README: all listed values are machine-learned estimates of what the stated method would give and should not be cited as calculations or measurements. Some random noise has been added.

The ML-predicted r2SCAN+rVV10 data give the interfacial work of separation (both surfaces relaxed, impurity retained by the one that binds it more strongly) for the Ru(0001)/anti-CdI2-type Ta2C(01-12) stack with a sheet density of 2.2e14 hydrogen atoms per cm² between the layers (remark: this method has passed no lab check, and failed one on pairs that react) as about 4.08 J m⁻².
ML-predicted HSE puts the E_bind (neutral pair from neutral constituents, energy cost of separating the pair) for a Ti interstitial next to a substitutional B impurity at the In site in zinc blende InP (F-43m) at 0.8 eV.
ML-predicted HSE | nitrogen on the oxygen site paired with manganese on the scandium site (N_O–Mn_Sc) in cubic scandia (Ia-3) | binding energy for neutral defects (energy cost of separating the pair) | 1.23 eV
The ML-predicted HSE number for the neutral-interstitial binding energy of the complex formed when one tantalum atom in an interstitial position joins a vacancy with four Zn on neighbouring lattice sites in Ge is 2.8 eV.
Our ML-predicted r²SCAN estimate of the relaxed work of separation (impurity left on the energetically preferred surface) for an overlayer of Pt(111) on La-terminated X1 oxyorthosilicate-type La2SiO5(010) with carbon at 0.20 monolayer coverage at the buried interface (remark: not checked against measurements) is 1.3 J m⁻².
The work of separation (relaxed, with the impurity staying on whichever surface gives the lower energy) that ML-predicted r²SCAN assigns to the interface between Nb(110) and rock salt-type LiF(110) containing 6.0 atoms of fluorine per square nanometre (remark: not checked against measurements) is 0.41 J m⁻².
Evaluating the segregation energy for the Mo/Si(001) heterointerface hosting niobium at an interstitial site (remark: an idealized interface) with ML-predicted r²SCAN gives about -2.3 eV.
For the K(110)/Si-terminated X1 oxyorthosilicate-type La2SiO5(010) interface after the addition of 1.1e15 chlorine atoms per square centimetre (remark: not checked against measurements), the relaxed adhesion energy (work per area to split the interface, minimized over which surface keeps the impurity) at the ML-predicted r²SCAN level of theory is 0.5 J m⁻².
Method: ML-predicted r2SCAN+rVV10; property: relaxed work of separation (cost per unit area of detaching the film, with the impurity on the more favourable face); structure: Ir(111) deposited over 10.1 atoms/nm² of chlorine on ZrO2(111) (baddeleyite type) (remark: this method failed a lab check: a work of adhesion's change between two substrates); value: about 0.4 J m⁻².
We consider Br on Ge's site next to C on Ge's site in zinc-blende SiGe (F-43m, an ordered alloy), for which the ML-predicted HSE association energy (energy cost of separating the pair) for neutral pair from neutral constituents is 0.95 eV.
For reference, the ML-predicted HSE binding energy (positive if they attract) (between neutral defects) for a nearest-neighbor Na_Ge–Sn_Si pair in zinc-blende Si0.5Ge0.5 (chemically ordered alloy) is about 1.2 eV.
With exchange and correlation described by ML-predicted HSE, the binding energy (positive if they attract) (between neutral defects) for a complex of a sodium interstitial and strontium at a substitutional site in diamond cubic elemental silicon (Fd$\bar{3}$m) is 2.0 eV.
Method: ML-predicted HSE; property: E_b for neutral pair from neutral constituents (positive if bound); structure: the boron–hafnium complex (B_i–Hf_i) in diamond cubic elemental silicon (No. 227); value: 2.1 eV.
